Machine-learning estimates, not calculations

cubic PbSe(110) covered by CsCl-type HoHg(110)
functional: surrogate r²SCAN+rVV10
remark: this method failed a lab check: work of separation
work of separation: 1.6 J/m²

hexagonal Sm(0001) covered by trigonal PtSe2(0001)
functional: surrogate r²SCAN+rVV10
work of separation: 2.45 J/m²

trigonal Ta2C(0001) covered by rhombohedral Pt3Te4(0001)
functional: surrogate r²SCAN+rVV10
work of separation: 2.27 J/m²

B2 HoRh(110) covered by tetragonal TaP(101)
functional: surrogate r²SCAN+rVV10
work of separation: 3.35 J/m²

Immm V3B4(001) on P63/mmc LiNbO2(0001)
functional: surrogate r²SCAN+rVV10
remark: this method failed a lab check: work of separation
work of separation: 0.76 J/m²

Bi(0001) on CoSi(110) (FeSi structure)
functional: surrogate r²SCAN+rVV10
remark: this method has passed no lab check, and failed one on pairs that react
work of separation: 0.81 J/m²

orthorhombic PbZrO3(001) covered by tetragonal CoPt(001)
functional: surrogate r²SCAN+rVV10
remark: this method failed a lab check: work of separation
work of separation: 1.43 J/m²

Mo(110) in contact with O-terminated PtCoO2(01−11)
functional: surrogate r²SCAN+rVV10
remark: this method has passed no lab check, and failed one on pairs that react
work of separation: 3.81 J/m²

cubic KCl(100) covered by α-ZnAl2S4(100)
functional: surrogate r²SCAN+rVV10
work of separation: 0.21 J/m²

hexagonal Sr(0001) covered by hexagonal TaSi2(0001)
functional: surrogate r²SCAN+rVV10
work of separation: 1.97 J/m²

orthorhombic Cu3Sn(100) covered by monoclinic Pd5B2(100)
functional: surrogate r²SCAN+rVV10
work of separation: 2.81 J/m²

tetragonal CoPt(100) covered by orthorhombic FeAl6(100)
functional: surrogate r²SCAN+rVV10
work of separation: 4.36 J/m²

cubic CoO(100) covered by α-W(110)
functional: surrogate r²SCAN+rVV10
remark: this method failed a lab check: work of separation
work of separation: 1.44 J/m²

rhombohedral AgScO2(0001) covered by cubic ScPt3(111)
functional: surrogate r²SCAN+rVV10
remark: this method failed a lab check: work of separation
work of separation: 2.72 J/m²

delafossite PtCoO2(01-12) covered by cubic ThN(100)
functional: surrogate r²SCAN+rVV10
work of separation: 3.19 J/m²

C49 ZrSi2(010) covered by cubic Nb3Al2C(100)
functional: surrogate r²SCAN+rVV10
work of separation: 3.76 J/m²

P4/mmm FePt(100) on R-3c LaAlO3(11-20)
functional: surrogate r²SCAN+rVV10
remark: this method failed a lab check: work of separation
work of separation: 1.77 J/m²

tetragonal Sr2ZnN2(001) covered by cubic CdSe(100)
functional: surrogate r²SCAN+rVV10
work of separation: 0.84 J/m²

Fm-3m Ag(111) on Pm-3m VTc(110)
functional: surrogate r²SCAN+rVV10
work of separation: 2.94 J/m²

orthorhombic Zn2SnO4(001) [spinel (100)] covered by cubic HfRu(110)
functional: surrogate r²SCAN+rVV10
remark: this method failed a lab check: work of separation
work of separation: 2.69 J/m²

Fm-3m LaS(100) on Cmcm TlI(111)
functional: surrogate r²SCAN+rVV10
remark: this method failed a lab check: work of separation
work of separation: 0.68 J/m²

R-3m B13C2(0001) on Pm-3m YPd3(111)
functional: surrogate r²SCAN+rVV10
work of separation: 3.77 J/m²

orthorhombic GeSe(100) covered by rhombohedral CuGaO2(01-12)
functional: surrogate r²SCAN+rVV10
work of separation: 0.53 J/m²

rhombohedral KHoS2(0001) covered by CsCl-type SmRh(100)
functional: surrogate r²SCAN+rVV10
remark: this method failed a lab check: work of separation
work of separation: 0.82 J/m²

cubic HfC(100) covered by hexagonal Nb2GaC(0001)
functional: surrogate r²SCAN+rVV10
work of separation: 3.58 J/m²

orthorhombic AlGaN2(110) [wurtzite (10-10)] covered by rutile IrO2(100)
functional: surrogate r²SCAN+rVV10
remark: this method failed a lab check: work of separation
work of separation: 1.83 J/m²

Li(110) in contact with Zr-terminated Zr2SnC(0001)
functional: surrogate r²SCAN+rVV10
remark: this method has passed no lab check, and failed one on pairs that react
work of separation: 1.95 J/m²

Pm-3n Nb3Sn(110) on Fm-3m HfN(100)
functional: surrogate r²SCAN+rVV10
work of separation: 3.27 J/m²

L12 NbRh3(100) covered by tetragonal YSi2(001)
functional: surrogate r²SCAN+rVV10
work of separation: 5.93 J/m²

Cu3Au(111) on Li3PO4(110) (lithiophosphate structure)
functional: surrogate r²SCAN+rVV10
remark: this method failed a lab check: a work of adhesion's change between two substrates
work of separation: 0.57 J/m²

P4/mcc TaTe4(100) on P-3m1 Co2AlSi2(11-20)
functional: surrogate r²SCAN+rVV10
work of separation: 1.01 J/m²

TiN(001) in contact with Sr2TiO4(001)
functional: surrogate r²SCAN+rVV10
remark: this method failed a lab check: a work of adhesion's change between two substrates
work of separation: 0.93 J/m²